ML-DFT-r2SCAN predicts that Ni₂ScF₂ (P4/nmm, no. 129) has a mean interband ε2 from 800 to 2500 nm of 12.6.